crystal; symmetry; functional; electronic contribution to the relative permittivity at the HSE06 level
SmGaO3; P63cm; ML-HSE06, on the structure from r²SCAN; 3.75